Compound  Method  Rigid work of separation [J/m²]
ML MoTe2/Ti3C2Cl2  ML-r²SCAN+rVV10  0.26
ML SnSe/Sn(100)  ML-r²SCAN+rVV10  0.55
monolayer h-BN on Ag(100)  ML-r²SCAN+rVV10  0.39
ML GeSe/Zn(0001)  ML-r²SCAN+rVV10  0.59
monolayer SnSe2 on Al(100)  ML-r²SCAN+rVV10  5.86
ML BiOCl/Ti2CCl2  ML-r²SCAN+rVV10  0.22
ML MoSi2N4/graphite  ML-r²SCAN+rVV10  0.35
ML h-BN/Pt(110)  ML-r²SCAN+rVV10  0.71
monolayer Bi2Se3 on Hf(10-10)  ML-r²SCAN+rVV10  5.54
ML MoSSe (S side down)/NbS2  ML-r²SCAN+rVV10  0.34
ML GeSe/Td-WTe2  ML-r²SCAN+rVV10  0.33
monolayer GeS on RhTe2  ML-r²SCAN+rVV10  0.35
ML SnS2/ZrN(100)  ML-r²SCAN+rVV10  2.96
ML GaS/HfTe2  ML-r²SCAN+rVV10  0.22
ML MoTe2/Pt(110)  ML-r²SCAN+rVV10  1.77
ML antimonene/Ca2N  ML-r²SCAN+rVV10  1.77
ML arsenene/MoSi2(110)  ML-r²SCAN+rVV10  1.36
ML InSe/Fe(100)  ML-r²SCAN+rVV10  3.26
ML SnSe/Pd(100)  ML-r²SCAN+rVV10  2.52
ML SnSe2/Bi(01-12)  ML-r²SCAN+rVV10  0.41
ML α-In2Se3 (tetrahedral In down)/Ta2Se  ML-r²SCAN+rVV10  0.31
ML ZrSe2/Ag(110)  ML-r²SCAN+rVV10  0.89
ML SnS2/Mg(0001)  ML-r²SCAN+rVV10  7.94
monolayer MoSi2N4 on Pt3Sn(111)  ML-r²SCAN+rVV10  0.47
ML GeSe/TiTe2  ML-r²SCAN+rVV10  0.33
ML PbI2/TiN(110)  ML-r²SCAN+rVV10  1.61
ML GeS/IrO2(110)  ML-r²SCAN+rVV10  2.77
ML WSSe (Se side down)/Os(0001)  ML-r²SCAN+rVV10  1.15
ML PtTe2/Pd(100)  ML-r²SCAN+rVV10  2.06
monolayer GaS on Ta2Se  ML-r²SCAN+rVV10  0.28
ML MoSSe (Se side down)/WSi2(110)  ML-r²SCAN+rVV10  0.83
monolayer SnSe on 1T-TaSe2  ML-r²SCAN+rVV10  0.39